Compound	Space group	Method	Predicted E_gap [eV]
CaZn(SO4)2	P-3	ML-hybrid DFT (HSE06)	7.19
CuAl2GaS4	I-42m	ML-QSGW	3.60
orthorhombic Li2As2W2S9O3	P2_12_12_1	ML-hybrid DFT (HSE06)	2.80
rhombohedral Mn6Fe3Ni10Pt14Au18	R3m	ML-hybrid DFT (HSE06)	0.00
orthorhombic K2IrI3Cl6	Immm	ML-hybrid DFT (HSE06)	1.66
Fe2AuIn	Fm-3m	ML-hybrid DFT (HSE06)	0.00
ScAs3S6	R3	ML-hybrid DFT (HSE06)	1.86
trigonal Zn2GeF6	P-31m	ML-hybrid DFT (HSE06)	4.90
tetragonal Cs4TlSbCl12	P4/mmm	ML-hybrid DFT (HSE06)	1.84
rhombohedral KMoAsS	R3m	ML-hybrid DFT (HSE06)	1.20
CoVTa2O7	P21/c	ML-hybrid DFT (HSE06)	2.10
monoclinic N8H11FeO5	P2_1/m	ML-hybrid DFT (HSE06)	3.38
C15H16Br2O5	Pca21	ML-hybrid DFT (HSE06)	4.34
orthorhombic CuPt3O4	Cmmm	ML-hybrid DFT (HSE06)	1.19
trigonal Cr2NiAg2Pt2O10	P-3m1	ML-hybrid DFT (HSE06)	0.04
rhombohedral Th6In2Sb3W	R3	ML-hybrid DFT (HSE06)	0.00
monoclinic Sr2CoRhO6	C2/m	ML-hybrid DFT (HSE06)	0.11
trigonal Hf2CuPt2S7	P-3m1	ML-hybrid DFT (HSE06)	0.00
Ruddlesden–Popper Sr3Sn2O7	Cmc2_1	ML-DD-r2SCANH with spin-orbit coupling	5.46
monoclinic HfZr2Ta3Te18	C2/m	ML-hybrid DFT (HSE06)	0.00
TiGa9Fe6Ag2	P-3m1	ML-hybrid DFT (HSE06)	0.00
orthorhombic Na3Ca2Tl3WO14	Pnma	ML-G0W0 with spin-orbit coupling	2.70
triclinic C11H8O3	P-1	ML-hybrid DFT (HSE06)	3.26
Ca3MoO6	R-3	ML-GW (G0W0 from r2SCAN)	4.61